Machine-learning estimates, not calculations

{"compound": "InGaZnO4 (IGZO)", "space_group": "P2/m, No. 10", "system": "complex formed by As on the In site and Ge on the Zn site, chemically ordered alloy", "method": "ML-estimated HSE06", "binding energy (positive if they attract) (As_In(0) + Ge_Zn(+2) → As_In–Ge_Zn(+2)) [eV]": 0.12}
{"compound": "germanium-I", "system": "complex formed by C at a substitutional site and the Be interstitial", "method": "surrogate HSE06", "binding energy (positive if they attract) (C_Ge(0) + Be_i(0) → C_Ge–Be_i(0)) [eV]": 0.95}
{"compound": "theta-alumina", "system": "complex formed by W on the Al site and the Cr interstitial", "method": "surrogate HSE06", "binding energy (positive if they attract) (W_Al(+1) + Cr_i(+1) → W_Al–Cr_i(+2)) [eV]": -0.06}
{"compound": "beta-Ga2O3", "space_group": "C2/m", "system": "Zr on Ga's site next to interstitial Cl", "method": "estimated HSE06", "binding energy (positive if they attract) (Zr_Ga(+1) + Cl_i(+1) → Zr_Ga–Cl_i(+2)) [eV]": -0.18}
{"compound": "BN", "space_group": "F-43m", "system": "S on N's site next to interstitial Cr", "method": "estimated HSE06", "binding energy (positive if they attract) (between neutral defects) [eV]": 1.89}
{"compound": "diamond cubic Si", "space_group": "Fd-3m", "system": "C on Si's site next to interstitial vanadium (V, which isn't a vacancy)", "method": "estimated HSE06", "binding energy (positive if they attract) (between neutral defects) [eV]": 0.26}
{"compound": "hexagonal lanthanum oxide", "space_group": "P-3m1, No. 164", "system": "complex formed by C on the La site and Cd on the La site", "method": "ML-predicted HSE06", "binding energy (positive if they attract) (C_La(+1) + Cd_La(-1) → C_La–Cd_La(0)) [eV]": 0.66}
{"compound": "hafnon (hafnium silicate)", "system": "complex formed by B on the Hf site and Sb on the Hf site", "method": "ML-HSE06", "binding energy (positive if they attract) (between neutral defects) [eV]": 4.27}
{"compound": "low quartz (silica)", "system": "complex formed by N on the O site and the N interstitial", "method": "estimated HSE06", "binding energy (positive if they attract) (Fermi level at the valence band's top) [eV]": 1.46}
{"compound": "monoclinic ZrO2", "space_group": "P21/c", "system": "Ta on Zr's site next to Ta on Zr's site", "method": "ML-HSE06", "binding energy (positive if they attract) (Fermi level at the conduction band's bottom) [eV]": 0.18}
{"compound": "hexagonal gallium nitride", "system": "complex formed by Mn on the Ga site and P on the N site", "method": "estimated HSE06", "binding energy (positive if they attract) (Mn_Ga(0) + P_N(0) → Mn_Ga–P_N(0)) [eV]": 0.64}
{"compound": "zinc-blende gallium arsenide", "space_group": "F-43m, No. 216", "system": "complex formed by C on the As site and the Cl interstitial", "method": "estimated HSE06", "binding energy (positive if they attract) (Fermi level at the valence band's top) [eV]": 0.9}